Output of a DFT surrogate for possibly hypothetical materials (not simulated directly)

* Li<sub>7</sub>NbO<sub>6</sub> in R3, #146: ML-r2SCAN+rVV10 distance to the next valence band 0.029 eV
* rubidium dititanate (Rb<sub>2</sub>Ti<sub>2</sub>O<sub>5</sub>) in C2/m, #12: ML-r2SCAN distance to the next valence band 0.038 eV
* SnMgO<sub>2</sub>Br in Cmcm, #63: ML-r2SCAN distance to the next valence band 0.524 eV
* KCaSbBr<sub>6</sub> in P312, #149: ML-r2SCAN+rVV10 distance to the next valence band 0.880 eV
* silver tetrachloroaurate (AgAuCl<sub>4</sub>) in Fddd, #70: ML-r2SCAN distance to the next valence band 0.005 eV
* KBe(BH<sub>4</sub>)<sub>3</sub> in R3, #146: ML-r2SCAN distance to the next valence band 0.008 eV
* YOS in Cmce, #64: ML-r2SCAN distance to the next valence band 1.389 eV
* BScO<sub>3</sub> in Pnma, #62: ML-r2SCAN distance to the next valence band 0.004 eV
* CsFrSn2Sb2 in P3m1: ML-r2SCAN+rVV10 distance to the next valence band 0.650 eV
* Tl<sub>3</sub>RhF<sub>6</sub> in Fm-3m, #225: ML-r2SCAN+rVV10 distance to the next valence band 0.000 eV
* Tl<sub>2</sub>ThTe<sub>3</sub> in P6<sub>3</sub>/mcm, #193: ML-r2SCAN+rVV10 distance to the next valence band 0.560 eV
* H19C31NO2F7 in P-1: ML-r2SCAN+rVV10 distance to the next valence band 0.542 eV
* LaBTeO<sub>5</sub> in Pbca, #61: ML-r2SCAN distance to the next valence band 0.001 eV
* Li<sub>2</sub>BiPaO<sub>6</sub> in R-3, #148: ML-r2SCAN distance to the next valence band 0.038 eV
* Sr<sub>3</sub>PAs in P2<sub>1</sub>/c, #14: ML-r2SCAN+rVV10 distance to the next valence band 0.003 eV
* LiBi<sub>3</sub>O<sub>4</sub>F<sub>2</sub> in Amm2, #38: ML-r2SCAN distance to the next valence band 0.385 eV
* Sr<sub>2</sub>Bi<sub>2</sub>ZnRu<sub>3</sub>O<sub>12</sub> in P1, #1: ML-r2SCAN distance to the next valence band 0.231 eV
* Li<sub>5</sub>La<sub>5</sub>Si<sub>4</sub>P<sub>12</sub> in P-4b2, #117: ML-r2SCAN distance to the next valence band 0.013 eV
* Fr<sub>2</sub>HfTe<sub>3</sub>O<sub>12</sub> in R-3m, #166: ML-r2SCAN distance to the next valence band 0.003 eV
* BaLaInTiO<sub>6</sub> in R3, #146: ML-r2SCAN distance to the next valence band 0.005 eV
* CaAgCl<sub>3</sub> in C2/m, #12: ML-r2SCAN+rVV10 distance to the next valence band 0.016 eV
* lithium bismuthate (LiBiO<sub>3</sub>) in Pccn, #56: ML-r2SCAN+rVV10 distance to the next valence band 0.002 eV
* ZnNbF<sub>6</sub> in Cmmm, #65: ML-r2SCAN distance to the next valence band 0.441 eV
* Gd<sub>4</sub>Lu<sub>2</sub>O<sub>9</sub> in P1, #1: ML-r2SCAN distance to the next valence band 0.003 eV
* Rb<sub>3</sub>HCl<sub>2</sub> in P-3m1, #164: ML-r2SCAN+rVV10 distance to the next valence band 1.709 eV
* Ca<sub>2</sub>NAt in Cmmm, #65: ML-r2SCAN+rVV10 distance to the next valence band 0.005 eV
* Rb<sub>3</sub>ICl<sub>2</sub> in P-3m1, #164: ML-r2SCAN+rVV10 distance to the next valence band 0.002 eV
* TlBa3PaO6 in Fm-3m: ML-r2SCAN distance to the next valence band 1.058 eV
* CsNd<sub>10</sub>ZrTlPo<sub>2</sub>S<sub>20</sub> in P2<sub>1</sub>2<sub>1</sub>2<sub>1</sub>, #19: ML-r2SCAN distance to the next valence band 0.004 eV
* Ag<sub>3</sub>Sc(AsO<sub>4</sub>)<sub>2</sub> in C2/m, #12: ML-r2SCAN distance to the next valence band 0.077 eV
* Sb<sub>2</sub>Ti<sub>3</sub>(AsO<sub>4</sub>)<sub>6</sub> in P-1, #2: ML-r2SCAN distance to the next valence band 0.023 eV
* La<sub>4</sub>O<sub>4</sub>S<sub>3</sub> in I-43m, #217: ML-r2SCAN distance to the next valence band 0.000 eV